{"compound": "sodium scandium diphosphate", "space_group": "R3", "method": "ML-r2SCAN meta-GGA", "effective mass (holes) [mₑ]": 5.4}
{"compound": "HfS2", "space_group": "P-3m1", "system": "V on Hf's site", "method": "ML-HSE06 hybrid DFT", "remark": "further charges may be stable", "ε(-1/0) − Ev [eV]": 0.41}
{"compound": "strontium astatide", "space_group": "P3̄m1", "method": "ML-r2SCAN+rVV10", "remark": "without LO-TO splitting", "ω_max(Γ) [cm^-1]": 132}
{"compound": "Ag₃Ge₂P₆Sn₃", "space_group": "I4̄3m", "method": "ML-HSEsol", "predicted electronic band gap [eV]": 0.68}